ScGa7P8 (P-4m2, no. 115), (113) face / ML-r2SCAN / ionisation energy: 5.47 eV
TiMnF6 (P-1, no. 2), (111) face / ML-r2SCAN / ionisation energy: 6.72 eV